ML estimates for possibly hypothetical materials.

## RhAs on AlGaAs2(001)
ML-r²SCAN results
interfacial energy γ: 0.82 J/m^2

## triclinic thorium pyrophosphate (ThP2O7) (P-1, No. 2)
ML-r²SCAN results
shear modulus: 23.0 GPa

## tetragonal La4Cu4O4Te3As (P4/n, No. 85)
ML-HSE06 results
high-frequency relative permittivity: 7.81

## monoclinic Tl2PbCeS4 (P2/m, No. 10)
ML-HSE06 results
estimated band-gap energy: 0.84 eV

## tetragonal RuSbTe (112) surface (P-4m2, No. 115)
an ML model of the study of adsorption in HSE06 (starting from r2SCAN+rVV10's structures) results
HSE06 adsorption energy of O: 0.99 eV

## cubic Li4Be3V3O12Cl (P-43n, No. 218)
ML-r2SCAN+U results
remark: without LO-TO splitting
top zone-centre optical mode: 988 cm-1

## Rh (111)–PtTe2 monolayer interface
ML-r2SCAN+rVV10 results
ideal work of separation (unrelaxed): 2.02 J/m^2

## amorphous Ge–As–Te (34 at.% Ge, 10 at.% As and 56 at.% Te)
an ML model of a learned potential results
specific mass: 5.27 g/cm3

## Rb2O (111) [Fm-3m] with a Pt (100) [Fm-3m] overlayer
ML-r2SCAN+rVV10 results
remark: this method failed a lab check
ideal work of separation (W_sep): 0.86 J/m^2

## DyNi4Mg (F-43m), (111) surface
an ML model of the study of adsorption in HSE06+D4 (starting from r2SCAN's structures) results
NH3 adsorption energy (HSE06+D4): -1.14 eV

## amorphous SiO2/HfO2 with an oxide layer of 50% Sr and 50% Mg
ML-r²SCAN results
remark: a learned potential made the glass; this method failed a lab check; the HfO2 is largely crystalline
V_th shift: -0.830 V

## amorphous aluminum silicon yttrium oxide (Si/(Al+Si+Y) = 0.13, Y/(Al+Si+Y) = 0.03)
an ML model of a learned potential results
specific mass: 2.93 g/cm3